Estimates, from a fitted model

For each compound: ML-estimated Debye temperature [K]; ML-estimated volume per atom [Å³ per atom]
CoPb2 | 180 20.8
Sc6La2Ir | 230 25.9
Sr2CuTe0.24W0.76O6 | 370 12.43
SGaPt | 320 17.14
YPd6Sn6 | 250 19.50
CaPIr3 | 250 15.87
rhombohedral Ti2.9Pr0.1Hg2 (R-3m) | 250 18.55
Nb0.8Ta0.2AlO4 | 610 11.51
Rh0.77Ru0.23 | 480 13.64
Nb2.2Mn0.8 | 350 16.42
BaAu2Si2 | 260 21.1
CaNiGe3 | 310 18.24
Sc4ReSi0.09P2.91 | 430 17.45
LiY3O4 | 510 12.79
cubic ErCd3S4 (Pm-3n) | 230 23.1
Na0.31Ca0.69Co3Ru4O12 | 520 10.22
LaCuP2 | 340 19.19
NdGa3Ru9 | 310 15.24